These calculated values have been blurred a little, so none is exact.

Within approximate r2SCAN, the vacancy formation energy for tungsten-vacancy-assisted migration of tungsten-site magnesium in tungsten comes to about 3.69 eV.
Within the approximate r2SCAN approximation, the segregation energy (from the interior of GaAs) for interstitial Cu at the GaAs/Ge(001) interface (0.78×10¹⁴ per cm²) (remark: another sort of site lies lower) takes the value -0.30 eV.
Note on Si0.4375Ge0.5625/Si on Si(001): electron barrier from the first layer into the second with approximate HSE06+SOC is about -0.26 eV.
In this work, the unrelaxed work of separation for monolayer GaS/Al (111) at the approximate r2SCAN+rVV10 level is about 0.04 J/m².
Going by approximate r2SCAN, the migration barrier (within the (0 0 1) plane) for Ta_i migration in zinc oxide (charge state +5) (remark: In r2SCAN a form with the displaced host atom further from the guest, or the host further rearranged, lies up to 0.8 eV below the lowest compact form) should be 1.30 eV.
In the case of a Sc_Mg-Na_Mg pair in magnesium oxide (remark: at or just beyond a band edge in HSE06), the transition level below conduction band (0/-1) from approximate HSE06 is 0.07 eV.
Approximate HSE06 | a C_O-Al_Zr pair in monoclinic zirconium dioxide (P2_1/c) | metastable transition level below conduction band (-1/-2) | 2.2 eV
The value we adopt for the approximate HSE06+SOC hole barrier from the first layer into the second of Si0.78125Ge0.21875/Si0.40625Ge0.53125Sn0.0625 on Si0.5Ge0.5(001) is about -0.53 eV.
[approximate r2SCAN+rVV10 with HSE06 band edges] The hole barrier for CaCN2 (01-12) with an ErAs (100) overlayer (remark: this method failed a lab check: a barrier's change between two metals on one substrate; 4f levels left out) is 3.05 eV.
Estimated hole barrier for the Hf0.7Ta0.3O1.84N0.2–GaN interface (remark: a learned potential made the glass) (approximate r2SCAN with hybrid band edges): 0.95 eV.
The metastable transition level below conduction band (-1/-2) that approximate HSE06 assigns to a Mg_Hf-Lu_Hf pair in monoclinic hafnia (remark: the host may rearrange around Lu_Hf–Mg_Hf(-1)) is 4.2 eV.
